Approximate values from a learned model for known or invented materials

ML-HSE06+SOC predicts that the GaAs<sub>1−x</sub>Sb<sub>x</sub> (x = 0.4375)–GaAs<sub>1−x</sub>P<sub>x</sub> (x = 0.6875) heterointerface, pseudomorphic on InAs(001) (remark: this method failed a lab check) has a band offset CBM(second layer) − CBM(first layer) of 0.0 eV.